Surrogate-model predictions

Compound, Functional, Remark, Work of separation [J/m²]
cubic BaF₂(111) deposited on rhombohedral KPrO₂(0001), ML-estimated r²SCAN+rVV10, -, 0.2
tetragonal TiGa₃(101) deposited on orthorhombic Mo₂C(111), ML-estimated r²SCAN+rVV10, -, 4
hexagonal Ti₂AlC(0001) deposited on cubic HfRu(100), ML-estimated r²SCAN+rVV10, -, 5.1
Pm-3m TiRe(100) on I-42m Zr3GeO8(001), ML-estimated r²SCAN+rVV10, this method failed a lab check: work of separation, 2.9
hexagonal NbAu₂(11-20) deposited on tetragonal Ir₃Si(110), ML-estimated r²SCAN+rVV10, -, 4.9
TaC(110) (rock salt structure) covered by Ce(111), ML-estimated r²SCAN+rVV10, "this method has passed no lab check, and failed one on pairs that react", 4.5